Rough figures, taken from calculations and perturbed at random

Calculations on Si on Hf's site in monoclinic HfO2 [P21/c] with approximate HSE06 yield a transition level ε(0/-) measured from the VBM of 4.86 eV.